Surrogate-model predictions

formula & method & ideal work of separation (W_sep) [J m⁻²] \\
\hline
TmIn3 (100) on a CoSi2 (111) substrate & ML-estimated r2SCAN+rVV10 & 2.44 \\